Machine-learning estimates, not calculations

surrogate r2SCAN+rVV10 gives hexagonal Zr5Si3(10-10) with a monoclinic TaAs2(10-1) overlayer a separation work of 3.06 J m⁻².
surrogate r2SCAN+rVV10 predicts that the wurtzite-structured GaN(11−20)–La(111) interface (remark: this method failed its lab check) has an ideal work of separation (W_sep) of 2.55 J m⁻².
surrogate r2SCAN+rVV10 predicts that orthorhombic CaTiO3(001) with a tetragonal Hf3Ge(110) overlayer (remark: this method failed a lab check: work of separation) has a separation work of 2.68 J m⁻².
surrogate r2SCAN+rVV10 gives hexagonal TaS2(0001) with a tetragonal Nb5Ge3(110) overlayer a separation work of 2.05 J m⁻².
surrogate r2SCAN+rVV10 predicts that cubic Ir(110) with an orthorhombic LaRh(010) overlayer has a separation work of 3.92 J m⁻².
surrogate r2SCAN+rVV10 predicts that hexagonal Al5C3N(0001) with a cubic LaZn(111) overlayer (remark: this method failed a lab check: work of separation) has a separation work of 1.45 J m⁻².
surrogate r2SCAN+rVV10 gives Pa-3 PdAs2(110) on I4mm Pb2ZrTiO6(110) [perovskite (100)] (remark: this method failed a lab check: work of separation) a separation work of 0.63 J m⁻².
surrogate r2SCAN+rVV10 gives Tl(0001) on SrMoO4(001) (scheelite structure) (remark: this method failed a lab check: a work of adhesion's change between two substrates) an ideal work of separation (W_sep) of 0.41 J m⁻².
surrogate r2SCAN+rVV10 predicts that Pnma MoGe2(001) on Pmc21 AlGaN2(100) [wurtzite (11-20)] (remark: this method failed a lab check: work of separation) has a separation work of 1.83 J m⁻².
surrogate r2SCAN+rVV10 predicts that Pa-3 CuS2(100) on R-3m NaHoS2(10-14) (remark: this method failed a lab check: work of separation) has a separation work of 0.58 J m⁻².
surrogate r2SCAN+rVV10 gives R-3m TlBiTe2(0001) on Cmc21 Rb2Se3(110) a separation work of 0.4 J m⁻².
surrogate r2SCAN+rVV10 predicts that hexagonal BeO(0001)A with a hexagonal SrPd5(0001) overlayer (remark: this method failed a lab check: work of separation) has a separation work of 1.52 J m⁻².